Formula; Method; Remark; Result
La0.5Bi0.5InO3/Ba0.5Pb0.5Sn0.5Ti0.5O3 on PrScO3(001); an ML model of a dielectric-dependent hybrid + spin-orbit coupling; this method failed a lab check; conduction band offset of Ba₀.₅Pb₀.₅Sn₀.₅Ti₀.₅O₃ with respect to La₀.₅Bi₀.₅InO₃ -0.4 eV
junction between Ba₀.₅Sr₀.₅Hf₀.₇₅Ti₀.₂₅O₃ and Na₀.₅K₀.₅SbO₃, pseudomorphic on CaZrO₃(001); an ML model of a dielectric-dependent hybrid + spin-orbit coupling; this method failed a lab check; conduction band offset of K₀.₅Na₀.₅SbO₃ with respect to Ba₀.₅Sr₀.₅Hf₀.₇₅Ti₀.₂₅O₃ -2.8 eV
junction between Sr₀.₅Pb₀.₅Ti₀.₂₅Ge₀.₇₅O₃ and KTaO₃, pseudomorphic on KNbO₃(001); an ML model of a dielectric-dependent hybrid + spin-orbit coupling; this method failed a lab check; conduction band offset of KTaO₃ with respect to Sr₀.₅Pb₀.₅Ti₀.₂₅Ge₀.₇₅O₃ -0.2 eV
junction between Y₀.₅La₀.₅InO₃ and Ca₀.₅Ba₀.₅SnO₃, pseudomorphic on LaSc₀.₂₅In₀.₇₅O₃(001); an ML model of a dielectric-dependent hybrid + spin-orbit coupling; this method failed a lab check; conduction band offset of Ba₀.₅Ca₀.₅SnO₃ with respect to La₀.₅Y₀.₅InO₃ -1.7 eV
junction between SrSnO₃ and Ag₀.₅K₀.₅TaO₃, pseudomorphic on NdScO₃(001); an ML model of a dielectric-dependent hybrid + spin-orbit coupling; this method failed a lab check; conduction band offset of K₀.₅Ag₀.₅TaO₃ with respect to SrSnO₃ -0.1 eV
junction between BaSn₀.₅Zr₀.₅O₃ and BaSnO₃, pseudomorphic on PrScO₃(001); an ML model of a dielectric-dependent hybrid + spin-orbit coupling; this method failed a lab check; conduction band offset of BaSnO₃ with respect to BaZr₀.₅Sn₀.₅O₃ -3.3 eV
junction between SrGe₀.₂₅Sn₀.₇₅O₃ and Ba₀.₅Sr₀.₅Zr₀.₂₅Sn₀.₇₅O₃, pseudomorphic on SrTiO₃(001); an ML model of a dielectric-dependent hybrid + spin-orbit coupling; this method failed a lab check; conduction band offset of Ba₀.₅Sr₀.₅Zr₀.₂₅Sn₀.₇₅O₃ with respect to SrSn₀.₇₅Ge₀.₂₅O₃ 1.2 eV
junction between Bi₀.₅La₀.₅InO₃ and PbTiO₃, pseudomorphic on LaIn₀.₅Lu₀.₅O₃(001); an ML model of a dielectric-dependent hybrid + spin-orbit coupling; this method failed a lab check; conduction band offset of PbTiO₃ with respect to La₀.₅Bi₀.₅InO₃ -1.2 eV
junction between NaNb₀.₂₅Ta₀.₇₅O₃ and CaHfO₃, pseudomorphic on Ba₀.₅Sr₀.₅TiO₃(001); an ML model of a dielectric-dependent hybrid + spin-orbit coupling; this method failed a lab check; conduction band offset of CaHfO₃ with respect to NaTa₀.₇₅Nb₀.₂₅O₃ 2.6 eV
junction between β-Al₁.₂₅In₀.₂₅Ga₀.₅O₃ and β-Ga₀.₇₅Al₁.₂₅O₃, pseudomorphic on β-Al₀.₇₅Ga₁.₂₅O₃(001); an ML model of a dielectric-dependent hybrid + spin-orbit coupling; this method failed a lab check; conduction band offset of β-Al₁.₂₅Ga₀.₇₅O₃ with respect to β-Al₁.₂₅In₀.₂₅Ga₀.₅O₃ 0.5 eV
junction between NaNbO₃ and AgTaO₃, pseudomorphic on NaSbO₃(001); an ML model of a dielectric-dependent hybrid + spin-orbit coupling; this method failed a lab check; conduction band offset of AgTaO₃ with respect to NaNbO₃ 0.5 eV
junction between β-Ga₁.₅Al₀.₅O₃ and β-Al₁.₂₅In₀.₅Ga₀.₂₅O₃, pseudomorphic on β-Al₀.₅Ga₁.₅O₃(2̄01); an ML model of a dielectric-dependent hybrid + spin-orbit coupling; this method failed a lab check; conduction band offset of β-Al₁.₂₅In₀.₅Ga₀.₂₅O₃ with respect to β-Al₀.₅Ga₁.₅O₃ 0.2 eV
junction between PbTiO₃ and La₀.₅Y₀.₅Al₀.₂₅Lu₀.₇₅O₃, pseudomorphic on LaAl₀.₇₅Sc₀.₂₅O₃(001); an ML model of a dielectric-dependent hybrid + spin-orbit coupling; this method failed a lab check; conduction band offset of La₀.₅Y₀.₅Al₀.₂₅Lu₀.₇₅O₃ with respect to PbTiO₃ 3.5 eV
LaScO3/NaNb0.75Sb0.25O3 on Ca0.5Pb0.5Zr0.5Ge0.5O3(001); an ML model of a dielectric-dependent hybrid + spin-orbit coupling; this method failed a lab check; conduction band offset of NaNb₀.₇₅Sb₀.₂₅O₃ with respect to LaScO₃ -2.9 eV
junction between β-Ga₁.₅In₀.₅O₃ and β-Ga₁.₇₅In₀.₂₅O₃, pseudomorphic on β-Al₀.₂₅In₀.₅Ga₁.₂₅O₃(2̄01); an ML model of a dielectric-dependent hybrid + spin-orbit coupling; this method failed a lab check; conduction band offset of β-In₀.₂₅Ga₁.₇₅O₃ with respect to β-In₀.₅Ga₁.₅O₃ 0.0 eV
junction between BaGe₀.₅Ti₀.₅O₃ and AgNbO₃, pseudomorphic on SrTiO₃(001); an ML model of a dielectric-dependent hybrid + spin-orbit coupling; this method failed a lab check; conduction band offset of AgNbO₃ with respect to BaTi₀.₅Ge₀.₅O₃ -1.5 eV
junction between β-Al₀.₂₅In₀.₅Ga₁.₂₅O₃ and β-In₀.₂₅Al₀.₇₅GaO₃, pseudomorphic on β-Al₀.₂₅Ga₁.₇₅O₃(010); an ML model of a dielectric-dependent hybrid + spin-orbit coupling; this method failed a lab check; conduction band offset of β-Al₀.₇₅In₀.₂₅GaO₃ with respect to β-Al₀.₂₅In₀.₅Ga₁.₂₅O₃ 0.9 eV
junction between BaTi₀.₅Hf₀.₅O₃ and Ag₀.₅Na₀.₅SbO₃, pseudomorphic on KSbO₃(001); an ML model of a dielectric-dependent hybrid + spin-orbit coupling; this method failed a lab check; conduction band offset of Na₀.₅Ag₀.₅SbO₃ with respect to BaHf₀.₅Ti₀.₅O₃ -2.3 eV
junction between Ba₀.₅Ca₀.₅Zr₀.₂₅Sn₀.₇₅O₃ and Ba₀.₅Ca₀.₅Sn₀.₇₅Ti₀.₂₅O₃, pseudomorphic on NdScO₃(001); an ML model of a dielectric-dependent hybrid + spin-orbit coupling; this method failed a lab check; conduction band offset of Ba₀.₅Ca₀.₅Sn₀.₇₅Ti₀.₂₅O₃ with respect to Ba₀.₅Ca₀.₅Zr₀.₂₅Sn₀.₇₅O₃ -0.1 eV
SrZrO3/La0.5Bi0.5ScO3 on KTa0.25Nb0.75O3(001); an ML model of a dielectric-dependent hybrid + spin-orbit coupling; this method failed a lab check; conduction band offset of La₀.₅Bi₀.₅ScO₃ with respect to SrZrO₃ -0.7 eV
La0.5Bi0.5Sc0.25Lu0.75O3/CaHf0.5Ti0.5O3 on KTa0.5Sb0.5O3(001); an ML model of a dielectric-dependent hybrid + spin-orbit coupling; this method failed a lab check; conduction band offset of CaHf₀.₅Ti₀.₅O₃ with respect to La₀.₅Bi₀.₅Sc₀.₂₅Lu₀.₇₅O₃ -0.3 eV
BaHf0.25Sn0.75O3/BaSnO3 on K0.5Na0.5NbO3(001); an ML model of a dielectric-dependent hybrid + spin-orbit coupling; this method failed a lab check; conduction band offset of BaSnO₃ with respect to BaHf₀.₂₅Sn₀.₇₅O₃ -1.4 eV
BiAl0.5Lu0.5O3/KTa0.5Nb0.5O3 on PbTiO3(001); an ML model of a dielectric-dependent hybrid + spin-orbit coupling; this method failed a lab check; conduction band offset of KTa₀.₅Nb₀.₅O₃ with respect to BiAl₀.₅Lu₀.₅O₃ -0.7 eV
junction between β-Ga₁.₇₅In₀.₂₅O₃ and β-Ga₁.₂₅Al₀.₇₅O₃, pseudomorphic on β-In₀.₂₅Ga₁.₇₅O₃(2̄01); an ML model of a dielectric-dependent hybrid + spin-orbit coupling; this method failed a lab check; conduction band offset of β-Al₀.₇₅Ga₁.₂₅O₃ with respect to β-In₀.₂₅Ga₁.₇₅O₃ 0.6 eV